Surrogate-model predictions

| Crystal | Functional | Work per unit area to separate the interface into two free surfaces [J m⁻²] |
|---|---|---|
| rhombohedral CdCl2 (0001) grown on cubic ScPtSb (100) | ML-r2SCAN+rVV10 | 0.38 |
| cubic ZrRh3 (111) grown on monoclinic TaTe2 (20-1) | ML-r2SCAN+rVV10 | 1.88 |